Learned estimates of DFT results for materials that may not exist (not first-principles results).

When SbAsH3C2NCl2 in R3m is calculated with ML-r2SCAN+rVV10, the predicted E_gap is 2.22 eV.
When a-Ge6Ga4Te90 is calculated with an ML model of a learned potential, the density ρ is 5.65 g cm⁻³.